Approximate values from a learned model for known or invented materials (not calculations):

* MgTa2NbPd5 (space group #120): ML-DFT-r2SCAN unscreened plasma frequency 4.22 eV
* TiCu2 (space group #227): ML-r2SCAN+rVV10, from the Fermi surface mean plasma energy ħω_p 4.10 eV
* Ag2CdSbO4 (space group I-4): ML-DFT-r2SCAN unscreened plasma frequency 2.05 eV
* Sc2ZrGaC (space group P4/mmm): ML-DFT-r2SCAN unscreened plasma frequency 3.19 eV
* SrCuAu4Al2 (space group #166): ML-DFT-r2SCAN unscreened plasma frequency 5.75 eV
* Mn4Ni2O9 (space group #189): ML-DFT-r2SCAN unscreened plasma frequency 1.65 eV
* Ca6AgPt (space group #139): ML-DFT-r2SCAN unscreened plasma frequency 3.67 eV
* Y15HfAgTe12P4 (space group #1): ML-r2SCAN+rVV10 unscreened plasma frequency 1.78 eV
* Pd4Cu3In (space group #139): ML-DFT-r2SCAN unscreened plasma frequency 5.47 eV
* Ac10Sc5Si12 (space group #12): ML-DFT-r2SCAN unscreened plasma frequency 1.28 eV
* LaPdAuAl (space group #160): ML-DFT-r2SCAN unscreened plasma frequency 4.89 eV
* Pd3Bi2 (space group P-6m2): ML-DFT-r2SCAN unscreened plasma frequency 4.93 eV
* Nb3Mo2Fe (space group #19): ML-DFT-r2SCAN unscreened plasma frequency 3.47 eV
* ScSnRh3C (space group Cmm2): ML-DFT-r2SCAN unscreened plasma frequency 2.39 eV
* La2VMgN (space group #123): ML-DFT-r2SCAN unscreened plasma frequency 2.58 eV
* Ca9Ti7SiNi15 (space group P4mm): ML-DFT-r2SCAN unscreened plasma frequency 2.59 eV